Estimates for ideal, clean interfaces

According to surrogate r2SCAN+rVV10, FeCo (110)/La2O2Se (01-11) (remark: this method failed a lab check: work of separation) has a work of interfacial separation of 1.44 J/m2.

At the surrogate r2SCAN+rVV10 level, P63/mmc LaSeF(10-10) on P4mm PbTiO3(100) shows a work of interfacial separation of 0.8 J/m2.

At the surrogate r2SCAN+rVV10 level, V3Sn (100)/Pr2O2S (0001) (remark: this method failed a lab check: work of separation) shows a work of interfacial separation of 1.67 J/m2.

According to surrogate r2SCAN+rVV10, Hf (0001)/LaSn3 (110) has a work of interfacial separation of 2.69 J/m2.

According to surrogate r2SCAN+rVV10, HfW2 (110)/HfSe3 (001) (remark: this method failed a lab check: work of separation) has a work of interfacial separation of 2.68 J/m2.

At the surrogate r2SCAN+rVV10 level, Fm-3m TiC(100) on Cmcm CaAg(111) shows a work of interfacial separation of 1.62 J/m2.

According to surrogate r2SCAN+rVV10, Sr (10-11)/Fe3Si (110) has a work of interfacial separation of 1.79 J/m2.

At the surrogate r2SCAN+rVV10 level, LaB6 (111)/ScAlN2 (100) [wurtzite (11-20)] (remark: this method failed a lab check: work of separation) shows a work of interfacial separation of 1.97 J/m2.